Estimates from a network trained on simulations (not calculations):

Ba2ZnCo3As4O16 in R-3, No. 148
functional: ML-r2SCAN+U
mh*: 15.5 m0